Learned estimates of DFT results (not simulated directly).

ML-r²SCAN with HSE06 band edges predicts that a substitutional Mg impurity at the Al site in AlF3 (aluminium fluoride) [R-3c, #167] (remark: further charges may be stable) has an acceptor ionization energy (0/-1) of 3.09 eV.